Machine-learning estimates, not calculations

wurtzite AlN, Sn on the Al sublattice directly beside a vacancy left by a missing Al atom by surrogate HSE06 (remark: shallow levels aren't counted) -> ε(+1/0) − E_V 1.35 eV
θ-Al2O3 (space group C2/m), nearest-neighbour pair of substitutional Sn on the Al site and a single C atom replacing Al by ML-estimated HSE06 -> binding energy associated with C_Al(+1) + Sn_Al(+1) → C_Al–Sn_Al(+2) -0.1 eV
wurtzite ZnO (space group P63mc), nearest-neighbour pair of a single Zn atom replacing O and substitutional P on the Zn site by estimated HSE06 (remark: shallow levels aren't counted) -> +6/+5 charge-state transition energy above the VBM 0.18 eV
anatase TiO2, complex of As substituting for O and a missing Ti atom by surrogate HSE06 -> binding energy when E_F lies at the conduction band's bottom 0.44 eV
zircon, ZrSiO4, nearest-neighbour pair of Sc occupying one Zr site and a single P atom replacing Si by ML-predicted HSE06 (remark: shallow levels aren't counted) -> ε(+1/0) above the valence band maximum 0.2 eV
tetragonal SrTiO3, C on O's site next to a vacancy of Sr by ML-estimated HSE06 -> equilibrium binding energy at the conduction band's bottom -0.32 eV
InGaAs2 (space group P-4m2), interstitial ruthenium diffusion, ordered zinc-blende, charge +2 by ML-estimated HSE06 -> hopping barrier for long-range diffusion 0.88 eV
GaP, Ge_i with charge +2, zinc-blende by surrogate r2SCAN -> migration barrier 1.39 eV
α-quartz SiO2, interstitial Li paired with a Na atom at an interstitial site by ML-estimated HSE06 -> binding energy for all-neutral constituents 3.48 eV
rock-salt MgO, extra Na atom between lattice sites immediately neighbouring the Re-on-Mg substitution by ML-HSE06 (remark: shallow levels aren't counted) -> transition level below conduction band (+4/+3) 4.84 eV
zinc-blende ZnTe, Sn-on-Zn substitution with a single Al atom replacing Zn as its nearest neighbour by estimated HSE06 -> complex binding energy, Al_Zn(+1) + Sn_Zn(0) → Al_Zn–Sn_Zn(+1) 0.19 eV
bulk 2H-WSe2, nearest-neighbour pair of substitutional Li on the W site and a vacancy on the Se sublattice by estimated HSE06 -> binding energy of the neutral pair 1.57 eV
zinc-blende SiGe, substitutional Sn on the Ge sublattice next to a Li interstitial, an ordered alloy by ML-HSE06 -> complex binding energy for total charge +1 0.09 eV
MoS2, Ta_int, q = +3, bulk 2H by estimated HSE06 -> migration energy 1.48 eV
m-HfO2, O_i defect paired with an extra Cu atom between lattice sites at nearest-neighbour distance by estimated HSE06 -> binding energy at E_F = the host's own trapped hole's level -1.27 eV
diamond cubic Si, complex of a Bi_Si substitution and a Fe_i interstitial by surrogate HSE06 -> neutral-state association energy 0.09 eV
zinc-blende InP, Ga at a P site paired with S in place of one P atom by estimated HSE06 (remark: shallow levels aren't counted) -> +1/0 charge-state transition energy above the VBM 0.59 eV
hexagonal BN, nearest-neighbour pair of a single C atom replacing N and Ag occupying one B site by ML-HSE06 -> fixed-charge binding energy (q = -3) -1.67 eV
rhombohedral LaAlO3, substitutional silver on the lanthanum sublattice next to zinc substituting for aluminum by ML-HSE06 (remark: shallow levels aren't counted) -> transition level above valence band (+2/+1) 0.01 eV
InGaZnO4 (space group P2/m), O_Ga-Sn_In pair, an ordered alloy by ML-estimated HSE06 (remark: shallow levels aren't counted) -> E(+1/0) − E_VBM 2.17 eV
tetragonal rutile SnO2, nearest-neighbour pair of substitutional Mg on the Sn site and a single Se atom replacing O by ML-HSE06 (remark: shallow levels aren't counted) -> position of the +2/0 level above the VBM 1.5 eV
zircon-type HfSiO4, V_O defect with Lu at a site normally held by Hf as its nearest neighbour by ML-estimated HSE06 (remark: shallow levels aren't counted) -> transition level above valence band (+1/-1) 3.76 eV
bulk 2H-WS2, one Fe atom in place of a host W atom and Ge at a site normally held by W side by side by ML-HSE06 -> binding energy with the Fermi level at the conduction band's bottom -1.24 eV
TaC (space group Fm-3m), sulfur migration by the vacancy mechanism, rock-salt, on C's site, paired with a vacancy of C by surrogate r2SCAN -> energy barrier for diffusion (excluding formation) 3.84 eV
monoclinic ZrO2, La_Zr-Cu_i complex by ML-predicted HSE06 -> binding energy (attraction positive) for La_Zr(0) + Cu_i(+2) → La_Zr–Cu_i(+2) 0.57 eV
argutite (GeO2), Sr substituting for Ge next to W occupying one Ge site by ML-HSE06 (remark: shallow levels aren't counted) -> transition level above valence band (0/-1) 3.52 eV
SnO, interstitial Fe atoms in charge state +1, tetragonal by estimated r2SCAN -> energy barrier for diffusion (excluding formation) 0.49 eV
C (space group Fd-3m), interstitial W diffusion, diamond-cubic, charge +1 by estimated r2SCAN -> kinetic barrier to long-range diffusion 2.83 eV
HfZrO4 (space group Pc), complex of the Ca-on-Zr substitution and an empty Zr lattice site at nearest-neighbour separation, an ordered alloy by surrogate HSE06 (remark: shallow levels aren't counted) -> 0/-2 thermodynamic level (from VBM) 1.45 eV
cubic Y2O3 (space group Ia-3), complex of In on the Y site and Zr substituting for Y by ML-predicted HSE06 -> binding energy (positive if they attract) (In_Y(0) + Zr_Y(+1) → In_Y–Zr_Y(+1)) 0.12 eV
beta-Ga2O3 (space group C2/m), Fe interstitial immediately neighbouring one In atom in place of a host Ga atom by ML-predicted HSE06 (remark: shallow levels aren't counted) -> thermodynamic charge transition level (+2/+1) from the valence band 2.03 eV
fluorite CaF2, As interstitial in charge state -1 by ML-r2SCAN -> rate-limiting migration barrier 0.62 eV